Calculated results with some random noise added

wurtzite GaN, complex of the Ga vacancy and a single N vacancy at nearest-neighbour separation by approximate HSE06 -> binding energy (positive if they attract) (v_Ga(-2) + v_N(+1) → v_Ga–v_N(-1)) 2.36 eV
fluorite CeO2, complex of scandium at a cerium site and the oxygen vacancy by approximate HSE06 -> binding energy of the pair in charge state +1 0.6 eV
4H-SiC in P63mc, chlorine in place of one carbon atom next to a carbon vacancy by approximate HSE06 (remark: Cl_C–v_C(-1) has rearranged away from the named sites) -> reaction energy gain for Cl_C(0) + v_C(-1) → Cl_C–v_C(-1) 2.97 eV
NiSi2 in Fm-3m, Co migration by the vacancy mechanism, fluorite-type, on Ni's site, paired with a vacancy of Ni by approximate r2SCAN (remark: The final single points moved r2SCAN's barrier by +0.30 eV, so it depends on the k-points, or on which electronic state a run finds; In r2SCAN the search met a form with two or more host atoms on other elements' sites, 2.0 eV under the path's top; The r2SCAN search in 96 sites also met a path whose top is at only about 3.0 eV) -> energy barrier for diffusion (excluding formation) (in all three dimensions) 4.46 eV